According to ML-r2SCAN, Ga2Ti4O9 (space group C2/c) has a bulk modulus of 128 GPa.

At the ML-r²SCAN+rVV10 level, Sr3Po2Cl2 (space group R-3m) shows a predicted band gap of 2.4 eV.

According to ML-r2SCAN, Bi2Te3 (bismuth telluride) (space group P63mc) has a conduction-band effective mass of 0.21 m_0.

According to ML-r²SCAN+U, Sm2NiPtO6 (space group P1) has a bulk modulus of 169 GPa.